About these data: all values are estimated by a machine-learned model of the named method and are neither calculated nor measured. Some random noise has been added.

If you need the binding energy (positive if they attract) (between neutral defects) for a substitutional Ag impurity at the Si site next to Ni in an interstitial position in zinc-blende Si$_{0.5}$Ge$_{0.5}$ (F$\bar{4}$3m, No. 216, chemically ordered alloy), surrogate HSE06 gives 1.5 eV.
The entry for O on Ge's site next to vanadium on Si's site in zinc-blende SiGe (F-43m, an ordered alloy) records the surrogate HSE06 pair binding energy (neutral pair from neutral constituents, positive if bound) as 2.3 eV.
If you need the relaxed separation energy per unit area for the interface between Mo(110) and LaOCl(001) containing B at 9.5 atoms per nm² (remark: this method failed a lab check: a work of adhesion's change between two substrates), surrogate r2SCAN+rVV10 gives 0.48 J/m^2.
Checked the surrogate HSE06 binding energy E_b (energy released on pairing) for neutral defects for interstitial F next to interstitial Mn in CuAu-I ordered InGaAs2 (P-4m2, an ordered alloy) and got about 1.1 eV.
The surrogate r2SCAN+rVV10 work of separation for Sc₂O₃(110) coated with Zr(0001), with Cl at 5.1 atoms per nm² at the boundary (remark: this method failed a lab check: a work of adhesion's change between two substrates) is 0.96 J/m^2.
Surrogate r²SCAN puts the interface segregation energy for N at an interstitial site at the junction of ScNi₂Ga and Si(110) (remark: an idealized interface) at -2.3 eV.
